In place of calculations or measurements, all entries below give a machine-learned model's estimate of what the named method would yield. Some random noise has been added.

The predicted film-substrate work of separation (including relaxation, with the impurity remaining on the surface where it is more stable) for a layer of In(101) on a substrate of rock salt-type VC(110) with 2.8 atoms/nm² of B sandwiched between them (remark: not checked against measurements), using estimated r2SCAN, is 1.21 J/m2.
Entry for a complex of one vacancy and two As and one N on adjoining lattice sites in silicon: estimated HSE06 total binding energy (neutral cluster relative to all its separate neutral parts, positive if bound) = 5.8 eV.
Density functional theory with estimated HSE06 puts the defect-pair binding energy (all species neutral, positive for attraction) for SiGe with the C-on-Ge substitution sitting right next to an extra F atom between lattice sites at about 0.8 eV.
The short answer is that the estimated HSE06 pairing energy (isolated neutral defects minus neutral pair, positive if bound) for the first-neighbour pair formed by a vacancy on the Ge sublattice and the Mn_Ge substitutional defect in rutile GeO2 is 2.1 eV.
The estimated HSE06 number for the defect-pair binding energy (all species neutral, positive for attraction) of a pair of adjacent defects in ZnO (P63mc) comprising one Au atom in place of a host Zn atom and one F atom in place of a host O atom is 3.0 eV.
If estimated r2SCAN+rVV10 is used for the Sr(111)/CuAl2-type W2B(101) junction incorporating B at a coverage of 1.62 ML (remark: this method has passed no lab check, and failed one on pairs that react), the resulting relaxed work of adhesion is 2.7 J/m2.
Q: What is the estimated r2SCAN+rVV10 work of separation after relaxation for MoN(10-11) (δ-MoN structure) coated with Rh(001), with F at an areal density of 2.3 nm^-2 at the boundary (remark: this method has passed no lab check, and failed one on pairs that react)? A: about 2.5 J/m2.
When a layer of Al(111) on a substrate of rock salt-type HfC(110) with 1.2e15 Cl atoms per square centimetre sandwiched between them (remark: not checked against measurements) is treated with estimated r2SCAN, the relaxed adhesion energy (work per area to split the interface, minimized over which surface keeps the impurity) is about 1.13 J/m².
For a system consisting of interstitial S added to the vacancy-centred Se4V cluster in germanium (remark: all defects neutral), the estimated HSE06 stepwise interstitial binding energy is 1.3 eV.
We consider the N_i defect paired with the Pt_i defect at nearest-neighbour distance in β-Si3N4, for which the estimated HSE06 pair dissociation energy (energy needed to split the neutral pair into isolated neutral defects) is about 4.0 eV.
Estimated relaxed adhesion energy (work per area to split the interface, minimized over which surface keeps the impurity) for the Pd(111)/ZrO2(101) (tetragonal zirconia structure) junction incorporating 6.6 atoms of F per square nanometre (remark: this method failed a lab check: a work of adhesion's change between two substrates) (estimated r2SCAN+rVV10): 1.5 J/m2.
The estimated r2SCAN number for the dopant segregation energy (positive if the dopant prefers the semiconductor interior to every interface site) of the Nb6C5/Si(111) interface with S at an interstitial site (remark: an idealized interface) is -3.56 eV.
